Compound & Space group & Case & Functional & E_form [eV] \\
\hline
Ti5TaIn2 & I4/mmm, No. 139 & neutral vacancy on the Ti sublattice (VTi), under titanium-rich conditions & ML-r²SCAN & 1.65 \\
NiMoO3 & C2/c, No. 15 & neutral vacancy on the O sublattice (VO), under oxygen-rich conditions & ML-r²SCAN & 4.57 \\
Zr4NbMoC2N2 & Pmma, No. 51 & neutral vacancy on the N sublattice (VN), under nitrogen-rich conditions & ML-r²SCAN & 3.22 \\
LaAgO2 & R-3m & neutral O vacancy, O-rich & ML-r²SCAN & 4.41 \\
Sr4SnTe2S3 & Imm2, No. 44 & neutral vacancy on the Te sublattice (VTe), under tellurium-rich conditions & ML-r²SCAN & 3.02 \\
MgScAgTe3 & Cmcm, No. 63 & neutral vacancy on the Ag sublattice (VAg), under silver-rich conditions & ML-r²SCAN+rVV10 & 0.13 \\
ordered GaP0.5As0.5 & P-4m2, No. 115 & neutral vacancy on the As sublattice (VAs), under arsenic-rich conditions & ML-r²SCAN+rVV10 & 3.96 \\
platinum diselenide & P2, No. 3 & neutral vacancy on the Pt sublattice (VPt), under platinum-rich conditions & ML-r²SCAN & 2.54 \\
Be3VN3 & P-6m2, No. 187 & neutral vacancy on the N sublattice (v_N), under nitrogen-rich conditions & ML-r²SCAN & 3.98 \\
YAl3O6 & C2/c & neutral Y vacancy, Y-rich & ML-r²SCAN & 15.07 \\
Mg4Ta6N12S & I-43m & neutral Ta vacancy, Ta-rich & ML-r²SCAN & 10.45 \\
Ni4Cu4SiAl7 & P4/mmm & neutral Cu vacancy, Cu-rich & ML-r²SCAN & 0.13 \\
zirconium monosilicide & Cmcm, No. 63 & neutral vacancy on the Si sublattice (VSi), under silicon-rich conditions & ML-r²SCAN & 2.80 \\
ZrAu4 & I4/m & neutral Au vacancy, Au-rich & ML-r²SCAN & 0.90 \\
Cs4NdDy3Te8 & R-3m, No. 166 & neutral vacancy on the Nd sublattice (VNd), under neodymium-rich conditions & ML-r²SCAN+rVV10 & 7.37 \\
K2Mg2HfO5 & C2/m, No. 12 & neutral vacancy on the O sublattice (VO), under oxygen-rich conditions & ML-r²SCAN & 6.90 \\